Estimated by a model fitted to DFT

ML-predicted HSE06 run on wurtzite GaN [P63mc], C_Ga-Ti_Ga complex finished: complex binding energy, C_Ga(+1) + Ti_Ga(0) + e⁻ → C_Ga–Ti_Ga(0) = 0.64 eV
ML-predicted HSE06 run on bixbyite In2O3 [Ia-3], La on In's site next to interstitial H finished: binding energy (positive if they attract) (La_In(0) + H_i(+1) → La_In–H_i(+1)) = 0.18 eV
estimated HSE06 run on Hf0.5Zr0.5O2 in hafnia's polar orthorhombic form, with Hf and Zr in alternate (001) planes, complex of one Re atom in place of a host Hf atom and Al substituting for Hf at nearest-neighbour separation finished: binding energy of the -4 complex = -0.16 eV
surrogate HSE06 run on monoclinic HfO2 [P21/c], nearest-neighbor pair of In at a Hf site and C substituting for Hf finished: reaction energy gain for C_Hf(-2) + In_Hf(-1) → C_Hf–In_Hf(-3) = -0.03 eV
estimated HSE06 run on zinc-blende GaAs, Cl-on-As substitution with the Al-on-Ga substitution as its nearest neighbour finished: binding energy (positive if they attract) (between neutral defects) = 0.36 eV
ML-predicted HSE06 run on α-quartz SiO2 [P3221], nearest-neighbour pair of Li occupying one Si site and the Zr_Si substitutional defect finished: complex binding energy with E_F at mid-gap = 1.34 eV
estimated HSE06 run on α-Al2O3, B on Al's site next to interstitial Co finished: complex binding energy, B_Al(0) + Co_i(+3) → B_Al–Co_i(+3) = 1.48 eV
ML-predicted HSE06 run on wurtzite AlN, O occupying one N site as a nearest neighbour of O at a site normally held by N finished: binding energy (positive if they attract) (O_N(+1) + O_N(+1) → O_N–O_N(+2)) = -0.59 eV
ML-estimated HSE06 run on monoclinic ZrO2, Ta replacing a Zr atom beside substitutional Mo on the Zr sublattice finished: energy released by the reaction Mo_Zr(0) + Ta_Zr(+1) → Mo_Zr–Ta_Zr(+1) = 0.06 eV
surrogate HSE06 run on germanium, nearest-neighbour configuration of H occupying one Ge site and a single Hf atom replacing Ge finished: binding energy (positive if they attract) (H_Ge(-3) + Hf_Ge(0) + h⁺ → H_Ge–Hf_Ge(-2)) = 0.86 eV
ML-HSE06 run on silicon, Pt on Si's site next to interstitial Ni finished: binding energy in the neutral charge state = 0.53 eV
ML-estimated HSE06 run on 4H-SiC [P63mc], As replacing a C atom paired with a Mg_Si substitution finished: association energy for As_C(+1) + Mg_Si(0) → As_C–Mg_Si(+1) = 0.72 eV